Formula & Space group & Theory & T$_{vis}$ of a 10 nm film [%] \\
\hline
intermetallic TiAl$_{18}$Ag & P2$_1$/c & ML-DFT (r2SCAN) & 9.2 \\